Estimated by a model fitted to DFT

ML-predicted HSE run on sapphire (alumina), nearest-neighbor Cu(i)–V(Al) pair finished: binding energy Eb (energy released on pairing) for (V(Al)–Cu(i))²⁺ from V(Al)⁰ + Cu(i)²⁺ = 2.79 eV